CoY/a-Al2O3, with 7 O/nm² at the interface was studied in ML-r2SCAN meta-GGA (remark: a learned potential made the glass), where its rigid work of separation equals 2.6 J/m2.
Within ML-HSE06 hybrid DFT, ordered RbCaBr0.75Cl2.25 (C2/c) is found to have a predicted band-gap energy of 6.2 eV.
V2BeSi (Amm2) was studied in ML-r2SCAN meta-GGA, where its rigidity modulus equals 125 GPa.
Within ML-r2SCAN+rVV10, Al5Zn6Ag3As2Se18 (C2/c) (remark: without LO-TO splitting) is found to have a top zone-centre optical mode of 395 cm^-1.
the Rh(001)–ZnTiO3(0001) (ilmenite type) interface was studied in ML-r2SCAN+rVV10 with HSE06 band edges, where its Schottky barrier Φn equals 2.1 eV.
the Ge–AlAsP (P fraction 0.75) heterointerface on Ge(001) was studied in ML-HSE06+SOC (remark: this method failed a lab check), where its ΔEv (Ge relative to AlAs0.25P0.75) equals 1.4 eV.
Within ML-HSE06 hybrid DFT, InS (I4/mmm) is found to have a predicted band-gap energy of 0.5 eV.
Within ML-HSE06 hybrid DFT, BaHfF6 (R-3m) is found to have a clamped-ion dielectric permittivity ε(∞) of 2.3.